Calculated results with some random noise added

GaN, Si_Ga-Mg_Ga associate by approximate HSE => binding energy (neutral defects, energy cost of separating the pair) 4.23 eV
HfZrO4 (space group Pc), vacancy of Hf next to a vacancy of O, an ordered alloy by approximate HSE (remark: the host may rearrange around v_Hf–v_O(0)) => transition level ε(0/2−) measured from the VBM 1.56 eV
ZnO, Liᵢ-Ag_Zn associate by approximate HSE => binding energy (neutral defects, energy cost of separating the pair) 2.43 eV
AlN, C_N by approximate HSE (remark: C_N(+4) may not be converged) => transition level ε(4+/+) measured from the VBM 0.92 eV
low quartz (SiO₂), Hᵢ-C_Si associate by approximate HSE => transition level ε(+/−) measured down from the CBM 2.93 eV
alpha-Al₂O₃ (space group R3̄c), Hᵢ-Zn_Al associate by approximate HSE => binding energy ((Zn_Al–Hᵢ)⁰ from Zn_Al⁻ + Hᵢ⁺, energy cost of separating the pair) 1.05 eV
4H-SiC (space group P6₃mc), Hᵢ-V_C associate by approximate HSE => binding energy ((V_C–Hᵢ)⁻ from V_C⁰ + Hᵢ⁻, energy cost of separating the pair) 1 eV
monoclinic HfO₂ (space group P2₁/c), Zr_Hf-Nb_Hf associate by approximate HSE => binding energy (neutral defects, energy cost of separating the pair) -0.4 eV
baddeleyite (ZrO₂), V_O-Sc_Zr associate by approximate HSE => binding energy ((Sc_Zr–V_O)⁺ from Sc_Zr⁻ + V_O²⁺, energy cost of separating the pair) 1.48 eV
La₂O₃ (space group P3̄m1), diffusion of the C_O-V_O complex, hexagonal, neutral by approximate HSE => migration barrier within the (0 0 1) plane 1.63 eV
zinc-blende Si₀.₅Ge₀.₅ (space group F4̄3m), V_Si-C_Si associate, ordered alloy phase by approximate HSE (remark: C_Si–v_Si(0) can rearrange into a lower defect; C_Si–v_Si can rearrange into a lower defect; C_Si(0) can rearrange into a lower defect) => binding energy ((C_Si–V_Si)⁰ from C_Si⁰ + V_Si⁰, energy cost of separating the pair) 0.04 eV
Si₃N₄ (space group P6₃/m), migration of the Na interstitial, β-phase, +1 charge state by approximate HSE => migration barrier E_m in the [0 0 1] direction 0.58 eV